YBiSe3 (R3m), at 300 K | ML-r2SCAN+rVV10 | lattice contribution to thermal conductivity in the isotopically pure limit: 3.02 W/m-K